# Learned estimates of DFT results for possibly hypothetical materials (not first-principles results)

At the ML-r²SCAN+rVV10 level, a Pt (111) coating on TiC (110) (remark: this method failed a lab check) shows a work of separation of 4.93 J/m^2.